# Estimates from a network trained on simulations for real and hypothetical materials (not simulated directly)

[ML-r²SCAN+U] Sr4Ti9V3O26 in P21/c: hole eff. mass = 16.6 m₀
[ML-r²SCAN with HSE06 band edges] Ba2Sc2Se5 in Ima2, missing scandium atom (remark: further charges may be stable): acceptor ionization energy (−/0) = 0.52 eV
[ML-r2SCAN] KSrBiMoO6(20-1) in P2_1/m: VBM depth below vacuum = 5.00 eV
[ML-r²SCAN+rVV10] Pd4PtZnI(111) in P4/mmm: surface energy = 1.16 J/m²